| Compound | Space group | Functional | Result |
|---|---|---|---|
| monoclinic Cu₂CdGeTeO₃ | Cm, #8 | ML-r2SCAN meta-GGA | E(VB) − E(VB−1) 0.150 eV |
| tetragonal ZrRh₂Sb₂ | P4/nmm, #129 | ML-r2SCAN meta-GGA | reflectance at 633 nm 51.7 % |